Calculated results with some random noise added

The Al_Hf-N_O complex in polar orthorhombic HfO2 was studied in approximate HSE06, where its thermodynamic charge transition level (-1/-2) from the valence band equals 2.54 eV.